Crystal  Symmetry  Theory  Debye characteristic temperature [K]
Nb7Co4HgTe12  R-3m  ML-r2SCAN  217